Surrogate-model predictions

We ran ML-estimated HSE on F on O's site next to interstitial Cr in monoclinic HfO2 [P21/c] and found that its binding energy (positive if they attract) (between neutral defects) is 1.18 eV.